Estimates from a network trained on simulations for possibly hypothetical materials (not first-principles results):

Within ML-r2SCAN+rVV10 with HSE06 band edges, P63mc CdBr2(0001) [4H polytype] on Fm-3m Xe(100) is found to have a valence offset (film less substrate) of 0.17 eV.